Estimates from a network trained on simulations for materials that may not exist.

With an ML model of the study of adsorption in HSE06 (starting from r²SCAN's structures), we obtain for the (100) surface of Ca5Te2 (P21/m) a HSE06 adsorption energy of CH3 of -0.12 eV.
Calculations on Bi(0001) on Hf-ended SrHfO3(101) (orthorhombic perovskite structure) with ML-r²SCAN+rVV10 (remark: this method failed a lab check) yield a work of separation W_sep of 0.45 J/m².
With ML-DFT-HSE06, we obtain for Si–Mg–O–N glass (34.2 at.% Si, 4.2 at.% Mg, 39.4 at.% O and 22.2 at.% N) (remark: a learned potential made the glass) a predicted electronic gap counting tail states of 4.52 eV.
Calculations on S migration by the interstitial mechanism in Tl2UO2S2 (C2/m) (charge: 3, path: the easiest) with ML-r²SCAN on a learned potential's paths yield a diffusion energy barrier of 0.53 eV.
With ML-DFT-r2SCAN, we obtain for Ba2Al12Zn4As4IrPd5 (P1) an E_f of -0.64 eV per atom.
With ML-DFT-r2SCAN, we obtain for Mo3Si on CdTe(001) an interfacial energy per unit area (γ_int) of 1.64 J/m².
With ML-r²SCAN+rVV10, we obtain for the (10-14) surface of Mo6TeI3Cl7 (R32) a surface energy σ of 0.29 J/m².
With ML-DFT-HSE06, we obtain for C11H21N3 (Cc) a predicted VBM–CBM gap of 4.88 eV.
Calculations on La0.5Y0.5InO3/BiScO3 on K0.5Ag0.5TaO3(001) with an ML model of a dielectric-dependent hybrid with spin–orbit coupling (remark: this method failed a lab check) yield a conduction-band edge of BiScO3 above that of La0.5Y0.5InO3 of -0.61 eV.
Calculations on CuAu(101) on CeO2(110) (fluorite structure) with ML-r²SCAN+rVV10 with HSE06 band edges yield an n-SBH of 1.07 eV.
Calculations on Ag on Hg's site in HgCd2O3 (R-3m) with ML-DD-RSH-CAM (remark: further charges may be stable) yield a (0/-) thermodynamic transition level above the valence band edge of 1.54 eV.
Calculations on a tellurium substitutional on zirconium (Te(Zr)) in CaZrV2O8 (I-4m2, no. 119) with ML-DFT-HSE06 (remark: further charges may be stable) yield a (+/0) thermodynamic transition level above the valence band edge of 1.84 eV.